* Pm-3m ScPd3(100) on P-6m2 MoC(10-10): ML-r²SCAN+rVV10 (remark: this method failed a lab check) work of separation 4.19 J/m²
* Cm AlGa3N4(010) [wurtzite (11-20)] on P21/c LaVO4(010): ML-r²SCAN+rVV10 (remark: this method failed a lab check) work of separation 1.28 J/m²
* triclinic Te3SeO8(001) deposited on chalcopyrite CuAlTe2(110), fit 2: ML-r²SCAN+rVV10 (remark: this method failed a lab check) work of separation 0.27 J/m²
* cubic ScB12(111) deposited on cubic HfN(100), fit 2: ML-r²SCAN+rVV10 (remark: this method failed a lab check) work of separation 4.00 J/m²
* hexagonal ZnO(10-10) deposited on trigonal SrMg2As2(10-11): ML-r²SCAN+rVV10 (remark: this method failed a lab check) work of separation 1.30 J/m²
* cubic PrN(100) deposited on perovskite YScO3(100): ML-r²SCAN+rVV10 (remark: this method failed a lab check) work of separation 1.07 J/m²
* fcc Au(110) deposited on tetragonal CuGaSe2(110): ML-r²SCAN+rVV10 (remark: this method failed a lab check) work of separation 1.15 J/m²
* monoclinic Ga2O3(100) deposited on chalcopyrite AgAlTe2(110): ML-r²SCAN+rVV10 (remark: this method failed a lab check) work of separation 0.47 J/m²